Learned estimates of DFT results for possibly hypothetical materials (not simulated directly).

1. cubic OsHf2C (P-43m, no. 215): ML-r2SCAN meta-GGA G 108 GPa
2. Fm-3m NaH(100) on P63mc ZnO(11-20), fit 4: ML-r2SCAN+rVV10 (remark: this method failed a lab check) work of separation 1.2 J/m²